Estimates from a network trained on simulations for possibly hypothetical materials (not calculations)

Q: What does ML-r2SCAN+rVV10 give for amorphous C63Si26H11 at 2.766 g/cm³ (remark: a learned potential made the glass)?
A: The energy of formation is 0.39 eV/atom.

Q: What does ML-r2SCAN+rVV10 give for Os(0001) on ScN(001) (rock salt structure) (remark: this method failed a lab check)?
A: The ideal work of separation is 2.07 J/m^2.